Approximate values: calculated results with some random noise added.

Turning to substitutional Sb on the As site at the In0.5Al0.5As/In0.5Ga0.5As(001) interface (incorporated dose: 1.44x10^14 at/cm2), the approximate hybrid DFT (HSE06) shift of the VBO and CBO (In0.5Al0.5As − In0.5Ga0.5As) amounts to about -0.02 eV.
Modelling substitutional Bi on the As site at the Al0.25Ga0.75As/GaAs(001) interface (incorporated dose: 1.56x10^14 at/cm2) with approximate hybrid DFT (HSE06), one finds that the shift of the VBO and CBO (Al0.25Ga0.75As − GaAs) is about 0.0 eV.
Density functional theory with approximate hybrid DFT (HSE06) puts the band offset shift (GaAs − Ge) for substitutional Si on the Ge site at the GaAs/Ge(001) interface (incorporated dose: 1.55x10^14 at/cm2) at about -0.02 eV.
The approximate hybrid DFT (HSE06) number for the band offset shift (GaAs − Ge) of Sn in place of Ge at the interface of GaAs on Ge(110) (1.46×10¹⁴ per cm²) is about 0.04 eV.
Checked the approximate hybrid DFT (HSE06) shift of the VBO and CBO (In0.5Al0.5As − In0.5Ga0.5As) for Sb in place of As at the interface of In0.5Al0.5As on In0.5Ga0.5As(001) (1.44×10¹⁴ per cm²) and got 0.01 eV.
For substitutional Mg on the Si site at the GaP/Si(001) interface (incorporated dose: 1.69x10^14 at/cm2), the approximate DFT (r2SCAN) band offset shift (GaP − Si) is 0.46 eV.
What does approximate DFT (r2SCAN) give for the shift of the VBO and CBO (Al0.5Ga0.5As − GaAs) of B_Al or B_Ga at the Al0.5Ga0.5As/GaAs(001) interface (incorporated dose: 1.56x10^14 at/cm2)? 0.0 eV.
With exchange and correlation described by approximate DFT (r2SCAN), the shift of the VBO and CBO (AlAs − GaAs) for Sc_Al or Sc_Ga at the AlAs/GaAs(001) interface (incorporated dose: 1.56x10^14 at/cm2) is 0.04 eV.
Property: shift of the VBO and CBO (In0.5Al0.5P − In0.5Ga0.5P); system: substitutional O on the P site at the In0.5Al0.5P/In0.5Ga0.5P(001) interface (incorporated dose: 1.55x10^14 at/cm2); approximate DFT (r2SCAN) value: -0.01 eV.
The entry for substitutional N on the As site at the Al0.25Ga0.75As/GaAs(001) interface (incorporated dose: 1.56x10^14 at/cm2) records the approximate DFT (r2SCAN) shift of the VBO and CBO (Al0.25Ga0.75As − GaAs) as 0.1 eV.
Density functional theory with approximate DFT (r2SCAN) puts the shift of the VBO and CBO (In0.5Al0.5As − In0.5Ga0.5As) for B in place of Al, Ga or In at the interface of In0.5Al0.5As on In0.5Ga0.5As(001) (1.44×10¹⁴ per cm²) at about -0.02 eV.
